# Output of a DFT surrogate for known or invented materials

compound; space group; system; method; remark; result
hexagonal intermetallic Ni2V5(0001) slab; P6_3/mmc, #194; -; ML-RPBE; -; adsorption energy of H by RPBE -0.77 eV
Nb (110)/SrF2 (111) interface; -; -; ML-r²SCAN+rVV10 with HSE06 band edges; -; electron barrier 2.46 eV
cubic cesium hexachloromolybdate(IV); Fm-3m, #225; -; ML-r²SCAN+U; -; estimated band gap 1.21 eV
Nb4C3N; P2/c; -; ML-r²SCAN, quasi-harmonic to first order; -; mean linear thermal expansion at 300 K by r2SCAN 6.3 10⁻⁶/K
orthorhombic ordered Cd0.75Zn0.25Te; Pmn2_1, #31; -; ML-r²SCAN+rVV10; without LO-TO splitting; top optical phonon 175 cm⁻¹
Au3In/Ge (001); -; -; ML-r²SCAN with HSE06 band edges; this method failed a lab check; electron barrier 0.68 eV
rhombohedral magnesium palladium oxide Mg4PdO6(11-26) slab; R-3c, #167; from the bulk band edges; ML-HSE06; -; ionization potential 6.71 eV
junction between AlAs0.5Sb0.5 and In0.25Al0.375Ga0.375As, pseudomorphic on In0.625Al0.375As(001); -; -; ML-HSE06 with spin–orbit coupling; this method failed a lab check; electron barrier from the first layer into the second -0.47 eV